These calculated values have been blurred a little, so none is exact

Compound  Symmetry  System  Method  Remark  Result
monoclinic HfO$_{2}$  P2$_{1}$/c, no. 14  La$_\text{Hf}$-W$_\text{Hf}$  approximate HSE  some electrons of La_Hf–W_Hf(-4) may be the host's own  transition level (-2/-4) above E$_{v}$ 5.38 eV
monoclinic HfZrO$_{4}$  Pc, no. 7  C$_\text{O}$-F$_\text{O}$, alloy with ordered site occupancy  approximate HSE  the host may rearrange around C_O–F_O(+5)  transition level (+5/+3) above E$_{v}$ 2.89 eV
GaN  -  Be$_\text{Ga}$-Be$_\text{Ga}$  approximate HSE  -  double acceptor level (-1/-2) above E$_{v}$ 0.98 eV